PtIn3Ga3B2 (space group P-62m) by ML-r2SCAN -> volume per atom 16.8 Å³/atom
Fr2BiHgBr6 (space group Fm-3m) by ML-r2SCAN+rVV10 -> volume per atom 37.4 Å³/atom
lithium manganese scandium oxide LiMn$_3$ScO$_8$ (space group R$\bar{3}$m) by ML-HSE06 -> volume per atom 10.5 Å³/atom
mercury platinum fluoride Hg$_2$PtF$_8$ (space group P$\bar{1}$) by ML-r2SCAN+rVV10 -> volume per atom 13.9 Å³/atom